Machine-learning estimates, not calculations

{"formula": "rhombohedral HgIn(011̄2) covered by orthorhombic ZrSi₂(021)", "xc": "ML-predicted r2SCAN+rVV10", "work of separation [J/m²]": 1.33}
{"formula": "cubic MgO(100) covered by cubic TbTe(100)", "xc": "ML-predicted r2SCAN+rVV10", "remark": "this method failed a lab check: work of separation", "work of separation [J/m²]": 0.34}